ML-r2SCAN+rVV10 gives bilayer Zn3Si2O5(OH)4 (group 185) (remark: this method failed a lab check) a work of separation of 0.349 J/m².

ML-r2SCAN+rVV10 gives 2L-HfTe<sub>3</sub> (remark: this method failed a lab check) a work of separation of 0.381 J/m².